Approximate values from a learned model for possibly hypothetical materials (not calculations):

[ML-r2SCAN+rVV10 with HSE06 band edges] HfZrO₄(001) [P-1] [baddeleyite (001)] covered by SrMoO₄(001) [I4₁/a]: conduction offset (film less substrate) = -1.00 eV
[ML-r2SCAN+rVV10 with HSE06 band edges] AgIn₅Se₈(001) [P-42m] covered by InP(100) [F-43m]: conduction offset (film less substrate) = 1.28 eV